All results below come from a machine-learned surrogate that estimates what the named method would give; none is a calculation or measurement. Some random noise has been added.

For Cu (111) on tugarinovite-structured MoO₂ (010) with a sheet density of 2.5e14 magnesium atoms per cm² where the two meet (remark: this method has passed no lab check, and failed one on pairs that react), the work of separation (relaxed, with the impurity staying on whichever surface gives the lower energy) expected from ML-predicted r2SCAN+rVV10 is 1.4 J/m^2.
Turning to the CuAu (101)/CrB-structured TaB (111) boundary decorated with an amount of hydrogen equivalent to 0.21 ML (remark: this method has passed no lab check, and failed one on pairs that react), the ML-predicted r2SCAN+rVV10 relaxed work of separation amounts to about 2.7 J/m^2.
As for a film of Pd (001) on delafossite-structured PdCoO₂ (011̄2) with 5.8 atoms of sulfur per square nanometre at the interface (remark: this method has passed no lab check, and failed one on pairs that react), the impurity-modified work of separation with ML-predicted r2SCAN+rVV10 comes out at 0.8 J/m^2.
The ML-predicted r2SCAN+rVV10 data give the separation energy per unit area (after relaxation, impurity kept on the side that minimizes the energy) for the Ru (0001)/γ-LiAlO2-structured LiAlO₂ (100) boundary decorated with 1.4e15 atoms/cm² of silicon (remark: this method failed a lab check: a work of adhesion's change between two substrates) as about 0.54 J/m^2.
What does ML-predicted r2SCAN+rVV10 give for the relaxed adhesion energy (work per area to split the interface, minimized over which surface keeps the impurity) of Sb (0001)/Re-terminated rhenium diboride-structured ReB₂ (0001) with a sheet density of 9.5e14 aluminum atoms per cm² between film and substrate (remark: this method has passed no lab check, and failed one on pairs that react)? about 1.27 J/m^2.
ML-predicted r2SCAN+rVV10 relaxed separation work for In (101) on wurtzite-structured ZnO (112̄0) with 1.2e15 atoms/cm² of chlorine where the two meet (remark: this method failed a lab check: a work of adhesion's change between two substrates): 0.8 J/m^2.
